A fitted model's guesses for possibly hypothetical materials (not first-principles results):

Calculations on InY3Te6 (C2/m, #12) (absolute temperature 300 K) with ML-r2SCAN yield an isotopically pure lattice thermal conductivity of 1.02 W/(m K).
With ML-r2SCAN, we obtain for La3GaYSbHO3 (Pmm2) a bulk modulus of 74 GPa.
Calculations on Ni2Cu5V5Tm2O16 (Pmm2, #25) with ML-r2SCAN+U yield a bulk modulus of 171 GPa.
Calculations on the Tl(0001)/KTaO3(110) interface with ML-r2SCAN+rVV10 (remark: this method failed a lab check) yield a work of separation of 0.42 J/m².
With ML-r2SCAN+rVV10, we obtain for SbNOF6 (P-1) a formation energy of -1.89 eV/atom.
With ML-r2SCAN+U+rVV10, we obtain for Zn5O2(AsO4)2 (P-1) a bulk modulus of 98 GPa.
Calculations on Al on Be's site in BeAl2SiAs4 (Pc) with ML-r2SCAN with HSE06 band edges (remark: further charges may be stable) yield a transition level above valence band (+1/0) of 1.79 eV.
With ML-r2SCAN+rVV10, we obtain for amorphous B57Ca35H8 at 2.849 g/cm³ (remark: a learned potential made the glass) a Young's modulus of 124 GPa.
Calculations on ULuCsS5 (Cmcm, #63) with ML-HSE06 yield a predicted band gap of 2.23 eV.
Calculations on La6GeAs2S3 (C2/m) with ML-r2SCAN+rVV10 yield a plasma frequency of 3.50 eV.
Calculations on AuZn7Mn16Hf8S32 (I-42m, #121) with ML-r2SCAN yield a shear modulus of 21.8 GPa.
Calculations on aluminum bismuth niobium oxide glass (Bi/(Al+Bi+Nb) = 0.36, Nb/(Al+Bi+Nb) = 0.13) with ML-r2SCAN+rVV10 (remark: a learned potential made the glass) yield a formation energy of -2.51 eV/atom.
Calculations on zinc zirconium niobium lanthanum oxide glass (Zr/(Zn+Zr+Nb+La) = 0.31, Nb/(Zn+Zr+Nb+La) = 0.21, La/(Zn+Zr+Nb+La) = 0.17) with ML-r2SCAN (remark: a learned potential made the glass) yield a static dielectric constant of 22.2.
Calculations on Sn4Pb2Ca3 (Cmmm, #65) with ML-r2SCAN+rVV10 yield a plasma frequency of 4.61 eV.
Calculations on RhCaF6 (P312, #149) with ML-r2SCAN yield a shear modulus of 17.4 GPa.
Calculations on AgTcP2 (Pnma, #62) with ML-r2SCAN yield a predicted band gap of 0.00 eV.